Surrogate-model predictions

ML-estimated r2SCAN+rVV10 run on TlBiS2(0001) covered by Ru(0001) (remark: this method failed a lab check: work of separation) finished: separation work = 0.96 J m⁻²
ML-estimated r2SCAN+rVV10 run on Im-3m Cs(100) on Pm-3m CoGa(110) finished: separation work = 0.78 J m⁻²
ML-estimated r2SCAN+rVV10 run on Y2O3(110) covered by Bi2Se3(0001) finished: separation work = 0.45 J m⁻²
ML-estimated r2SCAN+rVV10 run on Ba2ZrO4(001) covered by Cu2ZnSnSe4(100) finished: separation work = 0.43 J m⁻²
ML-estimated r2SCAN+rVV10 run on Mo(111) covered by VN(100) finished: separation work = 3.01 J m⁻²
ML-estimated r2SCAN+rVV10 run on Na2PtO2(001) covered by MgB2(10-11) (remark: this method failed a lab check: work of separation) finished: separation work = 1.32 J m⁻²
ML-estimated r2SCAN+rVV10 run on NaTlO2(10-14) covered by TiC(100) (remark: this method failed a lab check: work of separation) finished: separation work = 0.75 J m⁻²
ML-estimated r2SCAN+rVV10 run on NdS(100) covered by PtGe2(101) finished: separation work = 1.63 J m⁻²
ML-estimated r2SCAN+rVV10 run on Cu3NbSe4(100) covered by CuAu3(100) (remark: this method failed a lab check: work of separation) finished: separation work = 1.37 J m⁻²
ML-estimated r2SCAN+rVV10 run on bcc W(100) covered by YSi(010) finished: separation work = 3.07 J m⁻²
ML-estimated r2SCAN+rVV10 run on P63/mmc Cr2AlC(10-10) on Fm-3m LiI(100) (remark: this method failed a lab check: work of separation) finished: separation work = 0.32 J m⁻²
ML-estimated r2SCAN+rVV10 run on CaMg2Bi2(0001) covered by tetragonal MoO2(101) (remark: this method failed a lab check: work of separation) finished: separation work = 1.34 J m⁻²